Machine-learning estimates, not calculations

Compound  Theory  W_sep [J/m2]
orthorhombic W2C(111)/cubic TaC(100) interface  estimated r²SCAN+rVV10  3.6